Machine-learning estimates for real and hypothetical materials (not simulated directly).

ML-r2SCAN run on RbHf3Tl2Cu3Se9 (space group R-3m) finished: static dielectric constant = 32.6
ML-r²SCANh run on BeAlSiO3N (space group Pm) finished: static dielectric constant = 6.40
ML-r²SCAN and r²SCAN+rVV10 run on ordered InGeTe0.5S0.5 (space group P42/nmc) finished: static dielectric constant = 16.7
ML-r²SCAN+U and HSE06 run on LaZnYSnO6 (space group Pc) finished: static dielectric constant = 20.5
ML-r²SCAN+U and PBEsol+U run on ordered Mg0.4Zn0.6Te0.2S0.8 (space group P21) finished: static dielectric constant = 8.2
ML-r2SCAN run on BaScAsF2 (space group P3m1) finished: static dielectric constant = 18.9
ML-r²SCAN and HSE06 run on Gd4Zr3O12 (space group P-1) finished: static dielectric constant = 19.1
ML-r2SCAN run on GeSeS (space group Pnna) finished: static dielectric constant = 7.6
ML-r2SCAN run on Ca2LaTi2N5 (space group I4/mmm) finished: static dielectric constant = 57.6
ML-r2SCAN run on CaCu2(P2O7)2 (space group P-1) finished: static dielectric constant = 9.8
ML-PBEsol+U run on AlTa3(PO4)6 (space group R3) finished: static dielectric constant = 9.3
ML-r²SCAN+U and HSE06 run on Y2NiPdO6 (space group P21/c) finished: static dielectric constant = 15.7
ML-r2SCAN run on BaAgTeF (space group P4/nmm) finished: static dielectric constant = 13.1
ML-HSE06 run on Pr3Ta5Zn2Ge2O23 (space group C2/c) finished: static dielectric constant = 22.7
ML-PBE0 run on AcThNbO6 (space group Pna21) finished: static dielectric constant = 30.8
ML-r2SCAN run on Tm6NpO12 (space group R-3) finished: static dielectric constant = 15.6
ML-r²SCAN+U run on Mg2Mn3O8 (space group C2/m) finished: static dielectric constant = 13.0
ML-r²SCAN+U, with HSE06's ε∞ run on TlCr(SO4)2 (space group C2/m) finished: static dielectric constant = 9.1
ML-r2SCAN run on Cs3KAu2Sb2 (space group Pm) finished: static dielectric constant = 12.1
ML-r²SCANh run on Tl2Te5 (space group P21212) finished: static dielectric constant = 50.4
ML-HSE06 run on Tm2Th3O9 (space group I-4m2) finished: static dielectric constant = 25.2
ML-r²SCAN and r²SCAN+rVV10 run on Li4Ge12Te20AsP3 (space group P-1) finished: static dielectric constant = 17.5
ML-r2SCAN run on Sr2Ag2SSeCl2 (space group P4mm) finished: static dielectric constant = 14.5
ML-r²SCAN+U and HSE06 run on Ca4MnF10 (space group R-3m) finished: static dielectric constant = 8.7